Values estimated by a neural network for materials that may not exist.

With ML-r2SCAN+rVV10 shifted to the HSE06 gap, we obtain for B13H21NO2 (P-1, triclinic) a refractive index at long wavelengths of 1.68.

With ML-r2SCAN, we obtain for CrCuAs4 (P2/m, monoclinic) a states at the Fermi level of 0.273 per eV per atom.

Calculations on Y6As2S3O9 (P3, trigonal) with ML-r2SCAN yield a hole polaron mass of 5.1 m_e.

With ML-r2SCAN, we obtain for Cs2Cr2O7 (P-1) a net magnetic moment of 0.000 μB per atom.

Calculations on Sr2GaNbO6 (Fm-3m, cubic) (300 K) with ML-r2SCAN yield a frequency below which heat is carried (50%) of 150 cm-1.

With ML-r2SCAN shifted to the HSE06 gap, we obtain for Ga28As6P21N (R3) a birefringence at long wavelengths of 0.0092.

Calculations on Sc2Pd3Au2 (C2/m) with ML-r2SCAN yield a hydrostatic bulk modulus of 142 GPa.

With ML-r2SCAN shifted to the HSE06 gap, we obtain for Sr2SbF (Cmce) a direct absorption at 589 nm of 6.5 per μm.

Calculations on La2MgSn (P4/mmm, tetragonal) with ML-r2SCAN+rVV10 yield a colour CIELAB (L*) of 78.0.

With ML-r2SCAN shifted to the HSE06 gap, we obtain for K2CaCr2O8 (R-3m, rhombohedral) an onset of direct absorption at 10 per μm of 4.41 eV.

Calculations on Ca3AuIn2 (P4/mmm, tetragonal) with ML-r2SCAN (remark: probably metallic, and in good metals electrons carry most of the heat) yield a minimum lattice thermal conductivity of 0.465 W/(m K).

Calculations on Cs4TlBr5 (I4/m, tetragonal) with ML-r2SCAN shifted to the HSE06 gap+SOC yield a refractive index at 589 nm (along c) of 1.79.

With ML-r2SCAN+rVV10, we obtain for rhenium (0001) deposited on CuAl2-type ditantalum silicide (101) (remark: this method failed a lab check) a contact angle of 57 degrees.

Calculations on the (10-2) surface plane of Sc2S3 (P21/m, monoclinic) (from the bulk band edges) with ML-HSE06 yield an electron affinity of 4.33 eV.

With ML-r2SCAN, we obtain for BaYHf2O5 (P4/mmm, tetragonal) a density of 8.39 g/cm³.

With ML-r2SCAN+rVV10, we obtain for BaMg2CuNi3Te11 (Pmmm, orthorhombic) a formation energy with spin-orbit coupling of -0.47 eV/atom.

Calculations on La2TiP2N6 (R-3m, rhombohedral) with ML-r2SCAN yield a hole mass (in the ab plane) of 0.75 m_e.

Calculations on Br8Sb (I4/mmm) with ML-r2SCAN yield an elastic constant (C12) of 8 GPa.

Calculations on Ti4Mg3Cu (P4/mmm, tetragonal) with ML-r2SCAN yield a net magnetic moment of 0.001 μB per atom.

Calculations on Bi3TeS3O5 (Pnma, orthorhombic) with ML-r2SCAN yield a r2SCAN gap without the coupling of 0.56 eV.

Calculations on Sc4IrGa (F-43m, cubic) with ML-r2SCAN yield a spin polarisation at Fermi level of 8 %.

With ML-r2SCAN+rVV10, we obtain for barium titanate (100) [P4mm] with a molybdenum dioxide (10-1) [P21/c] overlayer an interface dipole of 0.14 eV.

With ML-r2SCAN+rVV10 shifted to the HSE06 gap, we obtain for Sn36H16N4O2 (P-1) an onset of direct absorption at 10 per μm of 1.54 eV.

Calculations on Y2Zr12TiIn8Ni (P4/mmm, tetragonal) with ML-r2SCAN yield a width of hyperbolic range of 0.000 eV.